Surrogate-model predictions

According to estimated DFT-HSE06, the $\mathrm{Na_{B}}$-$\mathrm{Ba_{B}}$ associate in zinc-blende boron nitride has a binding energy (positive if they attract) (between neutral defects) of 2.72 eV.